These calculated values have been blurred a little, so none is exact.

The value we adopt for the approximate r2SCAN+rVV10 unrelaxed work of separation W_sep of the monolayer ZrSe2/HfN(100) interface is about 2.31 J/m².
[approximate r²SCAN] The unrelaxed work of separation for an AlNi/a-HfO2 gate stack (remark: a learned potential made the glass) is 2.05 J/m².
We consider a Mo3Al/a-ZrO2 gate stack (remark: a learned potential made the glass), for which the approximate r²SCAN unrelaxed work of separation is 2.18 J/m².
For the monolayer BiOCl/Pd(100) interface, the unrelaxed work of separation W_sep expected from approximate r2SCAN+rVV10 is about 0.52 J/m².
With exchange and correlation described by approximate r²SCAN, the unrelaxed work of separation for a crystalline Mo3ZrN4/a-HfO2 gate stack (remark: a learned potential made the glass) is 2.44 J/m².
With exchange and correlation described by approximate r²SCAN, the unrelaxed work of separation for a largely disordered Tl/a-HfSiO4 gate stack, with 7 O/nm² at the interface (remark: a learned potential made the glass) is about 1.63 J/m².
Evaluating the unrelaxed work of separation for a crystalline TaWN2/a-HfSiO4 gate stack, with 4.5 O/nm² at the interface (remark: a learned potential made the glass) with approximate r²SCAN gives 2.82 J/m².
